# Approximate values from a learned model for materials that may not exist

## titanium iridium ruthenium silicide Ti₄Ir₃RuSi₄ (P4̄m2)
ML-r²SCAN results
Young's modulus of elasticity: 245 GPa

## La2NiRhO6 (P21/c)
ML-r²SCAN results
Debye temperature from the mean phonon frequency: 580 K